Surrogate-model predictions

When Ti on Zr's site next to interstitial Ni in monoclinic ZrO2 (space group P21/c) is calculated with ML-predicted HSE (remark: shallow levels aren't counted), the trap depth Ec − Et (2+/1+) is 2.97 eV.